README: all listed values are machine-learned estimates of what the stated method would give and should not be cited as calculations or measurements. Some random noise has been added.

Method: ML-estimated r2SCAN; property: work of separation (relaxed, with the impurity staying on whichever surface gives the lower energy); structure: an interface holding 6.2 atoms of P per square nanometre between CuAu(101) and titanium monosilicide (210) (remark: not checked against measurements); value: 1.2 J/m².
The ML-estimated r2SCAN prediction for the segregation energy of an interface between europium (bcc) and silicon(001) containing the C interstitial (remark: an idealized interface) is about -5.0 eV.
The short answer is that the ML-estimated HSE06 capture energy (drop in energy on adding one neutral interstitial to the neutral cluster) for the defect in diamond cubic silicon (#227) made by adding an interstitial Nb atom to a vacancy decorated with one Se on adjacent substitutional sites is 3.0 eV.
System: the Co interstitial at the interface between tungsten (bcc) and germanium(111) (remark: an idealized interface); functional: ML-estimated r2SCAN; segregation energy: -2.4 eV.
This section concerns a layer of nickel monoaluminide (110) on a substrate of niobium nitride (001) with C at 0.60 monolayer coverage sandwiched between them (remark: not checked against measurements), whose relaxed work of separation (impurity left on the energetically preferred surface) in ML-estimated r2SCAN is 1.5 J/m².
In the case of Na on Ge's site next to interstitial S in diamond-cubic Ge (Fd-3m), the association energy (neutral pair from neutral constituents, positive = bound) from ML-estimated HSE06 is 2.60 eV.
For the film-substrate work of separation (including relaxation, with the impurity remaining on the surface where it is more stable) of the antimony(0001)/B-terminated scandium diboride (11-21) junction incorporating an amount of N equivalent to 2.00 ML (remark: not checked against measurements), ML-estimated r2SCAN yields 0.1 J/m².
In the ML-estimated HSE06 description of the defect in Si made by adding an interstitial Zr atom to a complex of one vacancy and two As on adjoining lattice sites (remark: all defects neutral), the binding energy of the added interstitial is 2.43 eV.
We consider cobalt monosilicide (110) covered first with 0.56 ML of Zr and then with copper(001) (remark: this method has passed no lab check, and failed one on pairs that react), for which the ML-estimated r²SCAN+rVV10 work of adhesion (energy per area to part the interface into relaxed surfaces, leaving the impurity where the energy is lower) is 3.5 J/m².
Question: For Mn on Ge's site next to Mo on Ge's site in diamond-cubic Ge (Fd-3m), what is the E_b for neutral defects (positive if bound) in ML-estimated HSE06? Answer: 1.97 eV.
Next is Ag at an interstitial site trapped by the vacancy-centred N2V cluster in Si-I, where ML-estimated HSE06 puts the interstitial binding energy (relative to the existing neutral cluster and a distant neutral interstitial, positive if bound) at 3.95 eV.
The ML-estimated HSE06 neutral-interstitial binding energy for a single Cr interstitial added to a complex of one vacancy and four P on adjoining lattice sites in diamond cubic Si (Fd-3m) is 2.2 eV.
When the gold(001)-on-sodium fluoride (001) interface carrying B at a coverage of 1/2 ML (remark: this method failed a lab check: a work of adhesion's change between two substrates) is treated with ML-estimated r²SCAN+rVV10, the relaxed work of adhesion is 0.58 J/m².
For Nb at an interstitial site at the interface of germanium(001) with an overlayer of calcium monosilicide (remark: an idealized interface), we find the ML-estimated r2SCAN segregation energy (final minus initial energy as the dopant leaves the semiconductor interior for the best interface site) to be -1.6 eV.
For a complex of one vacancy and one Mg on adjoining lattice sites in α-Ge with an extra O atom between lattice sites attached, the trap binding energy (last interstitial only, all species neutral, positive if trapped) expected from ML-estimated HSE06 is 2.27 eV.
Q: What is the ML-estimated r2SCAN segregation energy per dopant atom for substitutional B at an interface site in the iridium/silicon(001) stack (remark: an idealized interface)? A: -0.8 eV.
Estimated binding energy Eb for neutral defects (> 0 is attractive) for an interstitial nitrogen atom adjacent to an interstitial boron atom (Nᵢ–Bᵢ) in zinc-blende SiGe (F4̄3m, #216, alloy in an ordered configuration) (ML-estimated HSE06): 3.15 eV.
